an ML model of a dielectric-dependent hybrid + spin-orbit coupling gives β-Al0.75In0.5Ga0.75O3/β-Al1.25In0.5Ga0.25O3 on β-AlGaO3(001) (remark: this method failed a lab check) a VBO (first layer − the second layer) of 0.2 eV.
an ML model of a dielectric-dependent hybrid + spin-orbit coupling gives the KTaO3/Y0.5Bi0.5ScO3 heterojunction, strained to KTaO3 (001) (remark: this method failed a lab check) a VBO (first layer − the second layer) of -1.0 eV.
an ML model of a dielectric-dependent hybrid + spin-orbit coupling gives the β-AlGaO3/β-Al0.75In0.25GaO3 heterojunction, strained to β-Al1.25Ga0.75O3 (010) (remark: this method failed a lab check) a VBO (first layer − the second layer) of -0.1 eV.
an ML model of a dielectric-dependent hybrid + spin-orbit coupling predicts that the LaScO3/KTaO3 heterojunction, strained to BaHf0.5Sn0.5O3 (001) (remark: this method failed a lab check) has a VBO (first layer − the second layer) of -0.1 eV.
an ML model of a dielectric-dependent hybrid + spin-orbit coupling gives the β-Al0.5In0.25Ga1.25O3/β-(Al0.375Ga0.625)2O3 heterojunction, strained to β-Al0.5Ga1.5O3 (010) (remark: this method failed a lab check) a VBO (first layer − the second layer) of 0.1 eV.
an ML model of a dielectric-dependent hybrid + spin-orbit coupling predicts that La0.5Y0.5ScO3/Sr0.5Pb0.5TiO3 on LaScO3(001) (remark: this method failed a lab check) has a VBO (first layer − the second layer) of -1.0 eV.
an ML model of a dielectric-dependent hybrid + spin-orbit coupling gives NaTaO3/KTa0.25Sb0.75O3 on BaGeO3(001) (remark: this method failed a lab check) a VBO (first layer − the second layer) of 0.3 eV.
an ML model of a dielectric-dependent hybrid + spin-orbit coupling gives the Sr0.5Pb0.5HfO3/BaSnO3 heterojunction, strained to Y0.5Bi0.5ScO3 (001) (remark: this method failed a lab check) a VBO (first layer − the second layer) of 1.5 eV.